Approximate values: calculated results with some random noise added.

Next is the nitrogen–nitrogen complex (N_{As}–N_{As}) in gallium(III) arsenide, where approximate HSE puts the binding energy (energy cost of separating the pair) for EF at the VBM at about -0.2 eV.
Next is the fluorine–vacancy complex (F_{O}–V_{Y}) in cubic yttria (remark: the host may rearrange around F_O–v_Y(+1)), where approximate PBE0 puts the binding energy (energy cost of separating the pair) for (F_{O}-V_{Y}) (q = +1) from F_{O} (q = +1) + V_{Y} (q = 0) at 0.78 eV.
Property: binding energy (energy cost of separating the pair) for (Ge_{Ga}-V_{Ga}) (q = -1) from Ge_{Ga} (q = +1) + V_{Ga} (q = -2); system: the germanium–vacancy complex (Ge_{Ga}–V_{Ga}) in gallium(III) nitride; approximate r²SCAN value: 0.95 eV.
At the approximate HSE level, the binding energy (energy cost of separating the pair) for (Mg_{Hf}-Zr_{Hf}) (q = -2) from Mg_{Hf} (q = -2) + Zr_{Hf} (q = 0) for the magnesium–zirconium complex (Mg_{Hf}–Zr_{Hf}) in orthorhombic hafnia (Pca2₁, No. 29) is about -0.27 eV.
For the magnesium–nitrogen complex (Mg_{Sc}–N_{O}) in cubic scandia, the binding energy (energy cost of separating the pair) for (Mg_{Sc}-N_{O}) (q = -2) from Mg_{Sc} (q = -1) + N_{O} (q = -1) at the approximate PBE0 level of theory is about -0.5 eV.
As for the aluminum–carbon complex (Al_{Si}–C_{Si}) in 3C-silicon carbide (F-43m, No. 216) (remark: Al_Si(0) may not be converged), the binding energy (energy cost of separating the pair) for (Al_{Si}-C_{Si}) (q = 0) from Al_{Si} (q = 0) + C_{Si} (q = 0) with approximate HSE comes out at about 0.45 eV.
In approximate HSE, the binding energy (energy cost of separating the pair) for (Cl_{C}-Nᵢ) (q = +2) from Cl_{C} (q = +2) + Nᵢ (q = 0) associated with the chlorine–nitrogen complex (Cl_{C}–Nᵢ) in 4H-silicon carbide (P6₃mc, No. 186) (remark: Cl_C–N_i(+2) is lower with its parts further apart; N_i can rearrange into a lower defect) is about 0.8 eV.
With approximate PBE0, the binding energy (energy cost of separating the pair) for (N_{O}-Hᵢ) (q = +5) from N_{O} (q = +4) + Hᵢ (q = +1) for the nitrogen–hydrogen complex (N_{O}–Hᵢ) in monoclinic zirconium dioxide (remark: N_O–H_i(+5) may not be converged) is -0.48 eV.
For the binding energy (energy cost of separating the pair) for (Zn_{Al}-V_{O}) (q = +1) from Zn_{Al} (q = -1) + V_{O} (q = +2) of the zinc–vacancy complex (Zn_{Al}–V_{O}) in alpha-aluminum oxide (R-3c, No. 167), approximate HSE yields about 1.5 eV.
As for the carbon–nitrogen complex (C_{O}–N_{O}) in bixbyite indium(III) oxide (remark: C_O–N_O(+5) may not be converged; the host may rearrange around C_O(+4)), the binding energy (energy cost of separating the pair) for (C_{O}-N_{O}) (q = +5) from C_{O} (q = +4) + N_{O} (q = +1) with approximate HSE comes out at 3.2 eV.
The approximate PBE0 prediction for the binding energy (energy cost of separating the pair) for (C_{O}-N_{O}) (q = -3) from C_{O} (q = -2) + N_{O} (q = -1) of C on O's site next to N on O's site in alpha-Al2O3 (R-3c) is about -0.13 eV.
The table lists the approximate PBE0 binding energy (energy cost of separating the pair) for (S_{O}-Si_{Ga}) (q = +3) from S_{O} (q = +2) + Si_{Ga} (q = +1) for the sulfur–silicon complex (S_{O}–Si_{Ga}) in β-gallium(III) oxide (C2/m, No. 12) as -1.23 eV.
Applied to a vacancy of O next to a vacancy of Sn in rutile SnO2 (P42/mnm) (remark: the host may rearrange around v_O–v_Sn(+1); v_O–v_Sn can rearrange into a lower defect; v_Sn(0) can rearrange into a lower defect; the host may rearrange around v_Sn(0); v_Sn can rearrange into a lower defect), approximate HSE gives the binding energy (energy cost of separating the pair) for EF at midgap as about 2.46 eV.
What does approximate r²SCAN give for the binding energy (energy cost of separating the pair) for (B_{Mg}-Ti_{Mg}) (q = +2) from B_{Mg} (q = +1) + Ti_{Mg} (q = +1) of the boron–titanium complex (B_{Mg}–Ti_{Mg}) in magnesia (remark: B_Mg–Ti_Mg can rearrange into a lower defect)? 0.30 eV.
